Estimated by a model fitted to DFT

At the ML-predicted r²SCAN+rVV10 level, HfMo2(110) on TaIr3(100) shows a W_sep of 5.55 J/m^2.
At the ML-predicted r²SCAN+rVV10 level, HfRu(100) on hexagonal YSi2(10-10) shows a W_sep of 4.46 J/m^2.
According to ML-predicted r²SCAN+rVV10, Mo5Si3(100) on Ta(110) has a W_sep of 5.09 J/m^2.
At the ML-predicted r²SCAN+rVV10 level, TbHg(100) on CuGaO2(01-12) (remark: this method failed a lab check: work of separation) shows a W_sep of 2.52 J/m^2.
At the ML-predicted r²SCAN+rVV10 level, BiSe2(100) on InGaP2(001) [zincblende (100)] shows a W_sep of 0.86 J/m^2.
According to ML-predicted r²SCAN+rVV10, ScSi(010) on RbHoS2(10-11) (remark: this method failed a lab check: work of separation) has a W_sep of 0.79 J/m^2.
At the ML-predicted r²SCAN+rVV10 level, LaOS(110) on LiO(10-10) shows a W_sep of 1 J/m^2.
According to ML-predicted r²SCAN+rVV10, Pnma FeB(001) on Pnnm PtGe2(101) has a W_sep of 2.61 J/m^2.
At the ML-predicted r²SCAN+rVV10 level, Ti3AlC(111) on FeNi(001) shows a W_sep of 4.65 J/m^2.
At the ML-predicted r²SCAN+rVV10 level, Pt2Ge3(100) on RuSb2(110) (remark: this method failed a lab check: work of separation) shows a W_sep of 1.63 J/m^2.
At the ML-predicted r²SCAN+rVV10 level, I4/mmm Pa(110) on R-3m Ti5Al2C3(0001) shows a W_sep of 3.54 J/m^2.
According to ML-predicted r²SCAN+rVV10, Ru7B3(10-10) on Ta2C(01-11) has a W_sep of 5.2 J/m^2.
According to ML-predicted r²SCAN+rVV10, Rh(111) on VC(001) (rock salt structure) (remark: this method has passed no lab check, and failed one on pairs that react) has a W_sep of 3.5 J/m^2.
According to ML-predicted r²SCAN+rVV10, KPrO2(0001) on CaO2H2(0001) has a W_sep of 0.53 J/m^2.
At the ML-predicted r²SCAN+rVV10 level, Nb2GaC(0001) on SrSb2O6(11-20) (remark: this method failed a lab check: work of separation) shows a W_sep of 4.5 J/m^2.
According to ML-predicted r²SCAN+rVV10, SrHg(100) on Ba3P4(110) (remark: this method failed a lab check: work of separation) has a W_sep of 0.98 J/m^2.
At the ML-predicted r²SCAN+rVV10 level, TaB(010) on MoB(001) shows a W_sep of 7.22 J/m^2.
According to ML-predicted r²SCAN+rVV10, LiPd(0001) on Zr2Si(211) has a W_sep of 3.51 J/m^2.
At the ML-predicted r²SCAN+rVV10 level, NiSi(001) on Bi2Se3(0001) (remark: this method failed a lab check: work of separation) shows a W_sep of 0.65 J/m^2.
According to ML-predicted r²SCAN+rVV10, Sc(0001)/LaAlO3(11−20) (remark: this method failed a lab check: a work of adhesion's change between two substrates) has a W_sep of 2.49 J/m^2.
According to ML-predicted r²SCAN+rVV10, V(110)/TaN-terminated Ta2N(10−11) (remark: this method has passed no lab check, and failed one on pairs that react) has a W_sep of 4.22 J/m^2.
At the ML-predicted r²SCAN+rVV10 level, Pnma LaYO3(001) on I-42d CuGaSe2(101) shows a W_sep of 1.31 J/m^2.
At the ML-predicted r²SCAN+rVV10 level, Mo2B(001) on Mo3Ga(100) shows a W_sep of 5.13 J/m^2.
According to ML-predicted r²SCAN+rVV10, P42/mnm GeO2(101) on P21/c La2Si2O7(001) has a W_sep of 1.66 J/m^2.